Estimated by a model fitted to DFT

We ran surrogate r2SCAN+rVV10 on P-3m1 Ag2F(10-10) on P42/mnm MoO2(100) and found that its work of separation is 0.76 J/m².
We ran surrogate r2SCAN+rVV10 on Pm-3m CoAl(110) covered by I4/mcm Co2B(110) and found that its work of separation is 4.58 J/m².
We ran surrogate r2SCAN+rVV10 on Pn-3m Cu2O(110) covered by I4/m Nb5Te4(100) (remark: this method failed a lab check: work of separation) and found that its work of separation is 0.78 J/m².
We ran surrogate r2SCAN+rVV10 on I-42d CuInS2(101) covered by P6_3/mmc K3Bi(10-10) and found that its work of separation is 0.73 J/m².